Surrogate-model predictions for possibly hypothetical materials:

[ML-r2SCAN+rVV10] Ru(0001) on ZrO2-ended BaZrO3(001) (cubic perovskite structure) (remark: this method failed a lab check): metal–substrate work of adhesion W_a (not exceeding 2σ_metal) = 1.5 J/m2
[ML-r2SCAN+rVV10] W(110)/LaGaO3(010) (remark: this method failed a lab check): metal–substrate work of adhesion W_a (not exceeding 2σ_metal) = 2.8 J/m2
[ML-r2SCAN+rVV10] Au(111)/Ti-terminated Ti2GaC(0001) (remark: this method failed a lab check): metal–substrate work of adhesion W_a (not exceeding 2σ_metal) = 2.4 J/m2
[ML-r2SCAN+rVV10] Ni(001)/TaSi2(11−21) (remark: this method failed a lab check): metal–substrate work of adhesion W_a (not exceeding 2σ_metal) = 4.7 J/m2
[ML-r2SCAN+rVV10] Rh(111) on InTaO4(−111) (wolframite structure) (remark: this method failed a lab check): metal–substrate work of adhesion W_a (not exceeding 2σ_metal) = 1.5 J/m2
[ML-r2SCAN+rVV10] Ir(111)/ZnO(11−20) (remark: this method failed a lab check): metal–substrate work of adhesion W_a (not exceeding 2σ_metal) = 1.6 J/m2
[ML-r2SCAN+rVV10] Na(110) on YTaO4(010) (M′-fergusonite structure) (remark: this method failed a lab check): metal–substrate work of adhesion W_a (not exceeding 2σ_metal) = 0.43 J/m2
[ML-r2SCAN+rVV10] CuPd(110)/layered boron nitride-structured BN(0001) (remark: this method failed a lab check): metal–substrate work of adhesion W_a (not exceeding 2σ_metal) = 0.6 J/m2
[ML-r2SCAN+rVV10] CuPd(110)/KCl(001) (remark: this method failed a lab check): metal–substrate work of adhesion W_a (not exceeding 2σ_metal) = 0.5 J/m2
[ML-r2SCAN+rVV10] Cu(001)/MgSiN2(100) (remark: this method failed a lab check): metal–substrate work of adhesion W_a (not exceeding 2σ_metal) = 1.9 J/m2
[ML-r2SCAN+rVV10] Re(0001)/4H-structured SiC(11−20) (remark: this method failed a lab check): metal–substrate work of adhesion W_a (not exceeding 2σ_metal) = 3.6 J/m2
[ML-r2SCAN+rVV10] Al3Sc(111)/VN(001) (remark: this method failed a lab check): metal–substrate work of adhesion W_a (not exceeding 2σ_metal) = 1.6 J/m2